Hf(0001) in contact with rock salt-type KBr(001)
functional: ML-r²SCAN+rVV10
remark: this method failed a lab check
interfacial cleavage energy: 0.45 J m-2

Pt3Sn(111) on Y2SiO5(001) (X2 oxyorthosilicate structure)
functional: ML-r²SCAN+rVV10
remark: this method failed a lab check
interfacial cleavage energy: 1.10 J m-2

Sn(100) in contact with TiAl-terminated antiperovskite-type Ti3AlN(111)
functional: ML-r²SCAN+rVV10
remark: this method failed a lab check
interfacial cleavage energy: 2.82 J m-2

In(101) in contact with rock salt-type KCl(110)
functional: ML-r²SCAN+rVV10
remark: this method failed a lab check
interfacial cleavage energy: 0.28 J m-2

K(110) in contact with lithium niobate-type LiTaO3(10−10)
functional: ML-r²SCAN+rVV10
remark: this method failed a lab check
interfacial cleavage energy: 0.63 J m-2

Ga(010) on Ca-ended CaZrO3(010) (orthorhombic perovskite structure)
functional: ML-r²SCAN+rVV10
remark: this method failed a lab check
interfacial cleavage energy: 1.01 J m-2

Na(110) on TiO2(110) (brookite structure)
functional: ML-r²SCAN+rVV10
remark: this method failed a lab check
interfacial cleavage energy: 1.36 J m-2

Re(0001) on Ga2O3(100) (β-gallia structure)
functional: ML-r²SCAN+rVV10
remark: this method failed a lab check
interfacial cleavage energy: 1.11 J m-2

Au(111) in contact with baryte-type BaSO4(001)
functional: ML-r²SCAN+rVV10
remark: this method failed a lab check
interfacial cleavage energy: 0.42 J m-2

CoAl(110) in contact with sinoite-type Si2N2O(110)
functional: ML-r²SCAN+rVV10
remark: this method failed a lab check
interfacial cleavage energy: 1.95 J m-2

Ag(001) in contact with delafossite-type CuAlO2(01−12)
functional: ML-r²SCAN+rVV10
remark: this method failed a lab check
interfacial cleavage energy: 0.91 J m-2

La(001) in contact with TiSi2(001) (C49 type)
functional: ML-r²SCAN+rVV10
remark: this method failed a lab check
interfacial cleavage energy: 2.62 J m-2

Rh(111) in contact with N-terminated TaN(0001) (tungsten carbide type)
functional: ML-r²SCAN+rVV10
remark: this method failed a lab check
interfacial cleavage energy: 3.37 J m-2

Sc(0001) in contact with Zr-terminated orthorhombic perovskite-type CaZrO3(010)
functional: ML-r²SCAN+rVV10
remark: this method failed a lab check
interfacial cleavage energy: 2.27 J m-2

Rh(001) in contact with scheelite-type LiYF4(112)
functional: ML-r²SCAN+rVV10
remark: this method failed a lab check
interfacial cleavage energy: 0.63 J m-2

Ga(010) on SrF2(111) (fluorite structure)
functional: ML-r²SCAN+rVV10
remark: this method failed a lab check
interfacial cleavage energy: 0.32 J m-2